Estimates, from a fitted model

# ML-estimated fundamental band gap [eV]; ML-estimated compression modulus [GPa]; ML-estimated thermal conductivity [W/(m K)]
Y0.58Ho0.42PO4 is 8.12 144 6.6
Tb3CrS6 (Pnnm) is 1.38 86 1.28
CuInS0.83Se1.17 is 1.13 61 3.73
Ho3PO3 (C2/m, no. 12) is 1.68 121 2.43
Er0.2Dy1.8O3 is 5.14 151 5.7
Mg2Bi2Te is 0.26 37.7 2.06
HoAl2.88La0.12Pb2O8 is 4.16 75 2.02
SnTl2P2S7 is 2.37 19.8 0.66
K0.9Rb0.1InSn2S6 is 2.23 25.1 1.23
Tb2Ge2Sr2O9 is 4.89 110 2.58
GaSiAgSe3.96S0.04 is 2.60 40.5 0.69
Na0.94SrK0.06S3In is 3.18 38.3 1.38
CuRbGeBS5 is 2.55 30.9 1.08
AgTl3Nb2O12 is 2.31 108 2.05
Al0.93Mn0.07N is 5.02 206 26.7
Cd3H22N7Cl7 is 5.06 21.0 1.44